A fitted model's guesses for materials that may not exist:

With ML-r2SCAN meta-GGA, we obtain for the (0001) surface of InFe [P63/mmc] a surface formation energy of 0.89 J m-2.